Machine-learning estimates, not calculations

Compound & Functional & Remark & Separation work [J/m^2] \\
\hline
tetragonal AgTaF6(110) with a cubic YbHg(100) overlayer & ML-r²SCAN+rVV10 & this method failed a lab check: work of separation & 2.19 \\
Fd-3m LaRu2(110) on P6/mmm TiB2(0001) & ML-r²SCAN+rVV10 & - & 5.81 \\
cubic SrF2(110) with a body-centered tetragonal In(101) overlayer & ML-r²SCAN+rVV10 & this method failed a lab check: work of separation & 0.36 \\
Heusler Co2FeSi(111) with a hexagonal YB2(10-10) overlayer & ML-r²SCAN+rVV10 & - & 6.28 \\
orthorhombic HfSi(210) with a tetragonal TiGa3(112) overlayer & ML-r²SCAN+rVV10 & - & 2.76 \\
R-3m Sb(0001) on P63mc CdSe(11-20) & ML-r²SCAN+rVV10 & this method failed a lab check: work of separation & 0.27 \\
hexagonal InGaO3(0001) with a cubic V3Ge(111) overlayer & ML-r²SCAN+rVV10 & this method failed a lab check: work of separation & 2.79 \\
cubic GaAs(111)B with a cubic Mg2Sn(111) overlayer & ML-r²SCAN+rVV10 & - & 1.37 \\
rhombohedral RbHoO2(10-11) with a cubic Pd3Sn(110) overlayer & ML-r²SCAN+rVV10 & this method failed a lab check: work of separation & 1.12 \\
orthorhombic Ta5B6(010) with a tetragonal WSi2(110) overlayer & ML-r²SCAN+rVV10 & - & 5 \\
I4/mmm Ba2SnO4(001) on Fm-3m CaF2(110) & ML-r²SCAN+rVV10 & - & 0.58 \\
P-3m1 Ag2BaS2(10-11) on Cmcm AgCuS(100) & ML-r²SCAN+rVV10 & - & 0.51 \\
Fm-3m LiH(100) on P42/mnm ZnF2(110) & ML-r²SCAN+rVV10 & - & 1.04 \\
hexagonal Zr(0001) with a WC-type MoP(0001) overlayer & ML-r²SCAN+rVV10 & - & 5.48 \\
orthorhombic NiGe(011) with a tetragonal Pd4S(001) overlayer & ML-r²SCAN+rVV10 & - & 3.53 \\
R-3m BaNiF6(10-10) on P42/mmc PtS(001) & ML-r²SCAN+rVV10 & - & 0.65 \\
orthorhombic Pb3O4(100) with a hexagonal TaSi2(10-10) overlayer & ML-r²SCAN+rVV10 & this method failed a lab check: work of separation & 3.12 \\
P6/mmm ZrB2(10-11) on P63/mmc Hf(0001) & ML-r²SCAN+rVV10 & - & 4.33 \\
cubic SrMg(100) with a bcc Mo(110) overlayer & ML-r²SCAN+rVV10 & - & 2.26 \\
hcp Lu(10-11) with an orthorhombic ZrTe5(010) overlayer & ML-r²SCAN+rVV10 & - & 2.18 \\
monoclinic BaBiO3(111) with an orthorhombic BaPd(010) overlayer & ML-r²SCAN+rVV10 & this method failed a lab check: work of separation & 1.86 \\
I4/mmm TiAl3(101) on Pm-3m TmMg(110) & ML-r²SCAN+rVV10 & - & 2.59 \\
cation-ordered rock-salt Li3NbO4(100) with a zinc-blende BeTe(100) overlayer & ML-r²SCAN+rVV10 & - & 1.07 \\
orthorhombic Sr2Ge(010) with a hexagonal NbB2(10-11) overlayer & ML-r²SCAN+rVV10 & this method failed a lab check: work of separation & 1.88 \\